# Values estimated by a neural network for known or invented materials

La$_{2}$Au$_{7}$In (space group #115) by ML-r2SCAN -> cohesive energy 4.02 eV/atom
CaZn4Cd3Te4Se4 (space group I-4) by ML-r²SCAN+rVV10 -> cohesive energy 2.85 eV/atom
Bi4O2(CO2) (space group P-3m1) by ML-r2SCAN -> cohesive energy 3.93 eV/atom
PtNiRuAg (space group #47) by ML-r2SCAN -> cohesive energy 4.76 eV/atom
Rb$_{3}$Sr$_{2}$NpTe$_{6}$ (space group #157) by ML-r²SCAN+rVV10 -> cohesive energy 3.63 eV/atom
Y4RhTe3 (space group Cmcm) by ML-r2SCAN -> cohesive energy 5.03 eV/atom
Ni$_{2}$CuPt (space group #123) by ML-r2SCAN -> cohesive energy 4.78 eV/atom
Ba5Th3 (space group P-3m1) by ML-r2SCAN -> cohesive energy 3.28 eV/atom
Ni$_{3}$RhAs (space group #59) by ML-r2SCAN -> cohesive energy 4.60 eV/atom
TaNbReSn (space group #129) by ML-r2SCAN -> cohesive energy 6.45 eV/atom
Rb$_{6}$CuSi$_{2}$O$_{8}$ (space group #2) by ML-r2SCAN -> cohesive energy 4.50 eV/atom
ScVFeNi (space group F-43m) by ML-r2SCAN -> cohesive energy 4.58 eV/atom
KSb$_{2}$PSe$_{10}$ (space group #7) by ML-r²SCAN+rVV10 -> cohesive energy 2.97 eV/atom
Cs$_{2}$ZnSe$_{2}$ (space group #139) by ML-r2SCAN -> cohesive energy 2.70 eV/atom
Ca$_{5}$LaO$_{6}$ (space group #12) by ML-r2SCAN -> cohesive energy 5.75 eV/atom
RbCr5Te8 (space group C2/m) by ML-r²SCAN+rVV10 -> cohesive energy 3.40 eV/atom